Rough figures, taken from calculations and perturbed at random

Calculations on interstitial Mn in c-Si with approximate HSE06 yield a +2/+1 charge-state transition energy above the VBM of 0.63 eV.

Calculations on the 1NN complex of C on the O sublattice with the Si_Al substitutional defect in alpha-Al2O3 (R-3c) with approximate HSE06 yield a thermodynamic -1/-3 level above the valence band of 6.91 eV.

Calculations on the nearest-neighbour pair of the C_N substitutional defect and O occupying one N site in sinoite (Si2N2O) with approximate HSE06 (remark: C_N–O_N(0) has rearranged away from the named sites) yield a transition level above valence band (+1/0) of 1.89 eV.

With approximate HSE06, we obtain for the Mg-on-C substitution as a nearest neighbour of O substituting for C in C (Fd-3m) an energy of the -1/-2 transition above the valence band top of 3.99 eV.

With approximate HSE06, we obtain for the Si-on-Hf substitution and the N_O substitutional defect on neighbouring sites in monoclinic HfO2 (P21/c) a (+3/+2) level measured from the valence band maximum of 2.52 eV.

Calculations on interstitial H with Si on the Zn sublattice as its nearest neighbour in wurtzite ZnO with approximate HSE06 yield an energy of the +3/+1 transition above the valence band top of 1.96 eV.

With approximate HSE06, we obtain for the V_La defect in the first coordination shell of substitutional N on the O site in rhombohedral LaAlO3 (R-3c) a (+1/-3) level measured from the valence band maximum of 1.64 eV.

With approximate HSE06, we obtain for an extra F atom between lattice sites as a nearest neighbour of N at a site normally held by O in bixbyite In2O3 (remark: N_O–F_i(+3) can rearrange into a lower defect; N_O–F_i(+3) is lower with its parts further apart; N_O–F_i(+1) can rearrange into a lower defect; the host may rearrange around N_O–F_i(+1); N_O–F_i can rearrange into a lower defect) a transition level for +3/+1 relative to the VBM of 1.55 eV.

Calculations on the V_S-H_i pair in 2H-MoS2 with approximate HSE06 yield a +1/0 level relative to the VBM of 0.32 eV.

With approximate HSE06, we obtain for interstitial hydrogen beside a gallium atom occupying an arsenic site in zinc-blende GaAs (F-43m) a transition level for +1/0 relative to the VBM of 0.01 eV.

With approximate HSE06, we obtain for a vacancy on the Cd site next to a vacancy on the Cd site in cubic CdTe (remark: v_Cd–v_Cd(0) can rearrange into a lower defect; the host may rearrange around v_Cd–v_Cd(0); v_Cd–v_Cd can rearrange into a lower defect) a 0/-2 charge-state transition energy above the VBM of 0.84 eV.

With approximate HSE06, we obtain for interstitial oxygen beside tantalum replacing a hafnium atom in HfZrO4 (Pc) (an ordered alloy) (remark: the host may rearrange around Ta_Hf–O_i(+3)) a transition level for +3/+1 relative to the VBM of 0.85 eV.

Calculations on a complex of an In atom occupying a Ga site and substitutional Li on the Ga sublattice in wurtzite GaN (P63mc) with approximate HSE06 yield a transition level above valence band (-1/-2) of 1.84 eV.

With approximate HSE06, we obtain for a nearest-neighbor pair of lithium at a zinc site and fluorine on the oxygen site in InGaZnO4 (P2/m) (an ordered alloy) a position of the +2/+1 level above the VBM of -0.37 eV.

Calculations on Mg replacing a B atom in c-BN with approximate HSE06 yield a thermodynamic charge transition level (+1/0) from the valence band of -0.35 eV.

With approximate HSE06, we obtain for one P atom in place of a host Ge atom as a nearest neighbour of Sb substituting for Si in SiGe, ordered as zinc blende (the real alloy is random) a transition level above valence band (+1/0) of 0.56 eV.

Calculations on the Si_Sc-Zr_Sc complex in bixbyite Sc2O3 with approximate HSE06 yield a 0/-1 level relative to the VBM of 4.84 eV.

With approximate HSE06, we obtain for As substituting for Ge paired with a vacant Ge site in rutile GeO2 (P42/mnm) (remark: As_Ge–v_Ge can rearrange into a lower defect) a E(-2/-3) − E_VBM of 1.59 eV.

Calculations on indium at a tin site in cassiterite (SnO2) with approximate HSE06 yield an energy of the 0/-1 transition above the valence band top of 0.37 eV.

With approximate HSE06, we obtain for C on N's site next to Li on Al's site in w-AlN (remark: C_N–Li_Al can rearrange into a lower defect) a ε(-2/-3) − E_V of 3.68 eV.

With approximate HSE06, we obtain for substitutional Mg on the Si sublattice in α-quartz SiO2 (remark: the host may rearrange around Mg_Si(0)) a thermodynamic 0/-1 level above the valence band of 1.77 eV.

With approximate HSE06, we obtain for As at a site normally held by Si and interstitial C side by side in 4H-SiC a (+2/+1) level measured from the valence band maximum of 0.88 eV.

With approximate HSE06, we obtain for a nearest-neighbor pair of a Re atom occupying a W site and substitutional Cl on the Se sublattice in 2H-WSe2 (P63/mmc) a position of the +2/+1 level above the VBM of 0.73 eV.

Calculations on the F_O-Sc_Mg pair in MgO (Fm-3m) with approximate HSE06 yield a ε(+2/+1) referenced to the valence band edge of 4.98 eV.